Q: What does ML-DFT (r2SCAN) give for La1 Nb1 Y1 [#156]?
A: The width of hyperbolic range is 0.000 eV.

Task: estimate the ML-DFT (r2SCAN) result for CaMgFe [Pnma].
Answer: cohesive energy with spin-orbit coupling 2.66 eV/atom

Task: estimate the ML-DFT (r2SCAN) result for Ca4BiO5 [I4/m].
Answer: reflectance (633 nm) 13.6 %

Task: estimate the ML-DFT (r2SCAN) result for F4 In1 Zr1 [#62].
Answer: mean longitudinal polar phonon 31.9 meV